Surrogate-model predictions

| Crystal | Method | Remark | Work of separation [J/m²] |
|---|---|---|---|
| Fd-3m LuRh2(111) on Fm-3m ScSe(100) | ML-r²SCAN+rVV10 | - | 2.49 |
| tetragonal CoSn2(100)/cubic ZrIr3(111) | ML-r²SCAN+rVV10 | - | 2.73 |
| NaTl-type LiGa(111)/CsCl-type ThTe(110) | ML-r²SCAN+rVV10 | - | 1.17 |
| hexagonal PdTe(10-10)/hcp Lu(10-10) | ML-r²SCAN+rVV10 | - | 3.13 |
| rock-salt InTe(110)/tetragonal CuAlS2(110) | ML-r²SCAN+rVV10 | this method failed a lab check: work of separation | 0.59 |
| P4/mbm Nb3Si2(110) on I4/mcm Mo5Si3(110) | ML-r²SCAN+rVV10 | - | 4.46 |
| Fm-3m Ni(111) on R-3m RbNdSe2(10-11) | ML-r²SCAN+rVV10 | this method failed a lab check: work of separation | 1.02 |
| β-Mo2N(100)/tetragonal TiAlN2(110) [rock salt (100)] | ML-r²SCAN+rVV10 | - | 4.13 |
| hexagonal Na3Sb(0001)/rhombohedral MgPSe3(0001) | ML-r²SCAN+rVV10 | - | 0.35 |
| P6/mmm LaZn5(10-10) on R-3m KSmS2(0001) | ML-r²SCAN+rVV10 | this method failed a lab check: work of separation | 0.38 |
| cubic Nb3Pt(111)/C15 MgCu2(111) | ML-r²SCAN+rVV10 | - | 3.49 |
| hexagonal BeO(0001)A/rhombohedral MgPdF6(01-12) | ML-r²SCAN+rVV10 | - | 0.66 |